Machine-learning estimates, not calculations

AlPO4 (0001) on top of Na3P (10-10) by estimated r2SCAN+rVV10 -> work of separation 1.99 J m-2
Bi3Se4 (0001) on top of LiF (100) by estimated r2SCAN+rVV10 (remark: this method failed a lab check: work of separation) -> work of separation 0.17 J m-2
Bi2SiO5 (100) on top of Sr2Si (001) by estimated r2SCAN+rVV10 -> work of separation 1.91 J m-2
Pm-3m YZn(100) on P4/mmm NbIr(100) by estimated r2SCAN+rVV10 -> work of separation 4.28 J m-2
Hf2Ge (211) on top of TaN (10-11) (P-62m) by estimated r2SCAN+rVV10 -> work of separation 3.82 J m-2
YCo5 (10-10) on top of tetragonal ZrO2 (001) by estimated r2SCAN+rVV10 (remark: this method failed a lab check: work of separation) -> work of separation 1.8 J m-2
F-43m NiMnSb(100) on Cmcm Sr3Sn2O7(100) by estimated r2SCAN+rVV10 (remark: this method failed a lab check: work of separation) -> work of separation 1.77 J m-2
NiB (110) on top of CdTe (110) by estimated r2SCAN+rVV10 (remark: this method failed a lab check: work of separation) -> work of separation 1.2 J m-2
YSi (010) on top of Zr5Al3C (10-10) by estimated r2SCAN+rVV10 -> work of separation 2.04 J m-2
Cr (100) on top of ThN (100) by estimated r2SCAN+rVV10 -> work of separation 1.88 J m-2
ThSe (100) on top of LaRh2 (100) by estimated r2SCAN+rVV10 -> work of separation 2.66 J m-2
Pnma SrHfO3(001) on Pnma SrZrO3(001) by estimated r2SCAN+rVV10 -> work of separation 3.35 J m-2
MgO (100) on top of MgSe2 (100) by estimated r2SCAN+rVV10 -> work of separation 0.4 J m-2
SrTiO3 (110) on top of LaFeO3 (100) by estimated r2SCAN+rVV10 -> work of separation 2.91 J m-2
Rh (111) on top of BaGeF6 (10-10) by estimated r2SCAN+rVV10 (remark: this method failed a lab check: work of separation) -> work of separation 0.34 J m-2
MoGe2 (101) on top of cubic C (100) by estimated r2SCAN+rVV10 (remark: this method failed a lab check: work of separation) -> work of separation 3.61 J m-2